crystal	symmetry	theory	gap slope with pressure [meV/GPa]
C2H2N4O3	P21/c	ML-r2SCAN meta-GGA	-54